ML-r²SCAN predicts that Ca5Ga2Ag (I4/mcm) has a density of states at the Fermi level of 0.71 per eV per atom.

ML-r²SCAN predicts that tetragonal ordered AgZn0.5Mg0.5 (P4/mmm) has an elastic stiffness constant C44 of 64 GPa.

ML-r²SCAN+rVV10 shifted to the HSE06 gap gives tetragonal Ag2 Al1 Ga1 O4 (I-4) a refractive index for 589 nm light polarised normal to the c axis of 2.1.

ML-r²SCAN gives tetragonal Fe2 Zn1 (P4/nmm) a smallest eigenvalue of the unscreened plasma frequency tensor of 5.8 eV.

ML-r²SCAN+rVV10 predicts that orthorhombic Se4 Tl3 Y1 (Cmmm) has an elastic stiffness constant C44 of 20 GPa.

ML-r²SCAN shifted to the HSE06 gap gives monoclinic Cd1 Cl1 O4 Re1 (C2/m) a refractive index n_c at 589 nm of 1.9.

ML-r²SCAN predicts that hexagonal Au2 Ba1 Ni3 (P6/mmm) has a spin polarisation at the Fermi level of -58 %.

ML-r²SCAN+U predicts that rhombohedral ordered Ti0.5Zr1.5O3 (R-3) has a vibrational free energy at 100 K of 64 meV per atom.